ML-r²SCAN+U gives tetragonal magnesium plutonium fluoride (Mg2PuF8) (space group I-4) a heat of formation of -3.79 eV atom⁻¹.